Machine-learning estimates, not calculations

Within surrogate r²SCAN+rVV10, FeAs2(001) with a MgGeP2(100) overlayer is found to have an ideal work of separation of 1.72 J/m².
Ti5Si4(100) with a Zr(10-11) overlayer was studied in surrogate r²SCAN+rVV10, where its ideal work of separation equals 4.16 J/m².
InBO3(10-14) with a ferroelectric orthorhombic HfO2(100) overlayer was studied in surrogate r²SCAN+rVV10, where its ideal work of separation equals 1.32 J/m².
AgI(110) with a RuO2(110) overlayer was studied in surrogate r²SCAN+rVV10 (remark: this method failed a lab check: work of separation), where its ideal work of separation equals 0.76 J/m².
Within surrogate r²SCAN+rVV10, Zr5Te4(110) with a FeSn(20-21) overlayer is found to have an ideal work of separation of 1.13 J/m².
Within surrogate r²SCAN+rVV10, P-31c Ti3O(0001) on P6222 NbGe2(0001) is found to have an ideal work of separation of 4.75 J/m².
Within surrogate r²SCAN+rVV10, Pd2Si(10-10) with an Er(0001) overlayer is found to have an ideal work of separation of 3.84 J/m².
Within surrogate r²SCAN+rVV10, TaRu(110) with a VNi3(112) overlayer is found to have an ideal work of separation of 5.33 J/m².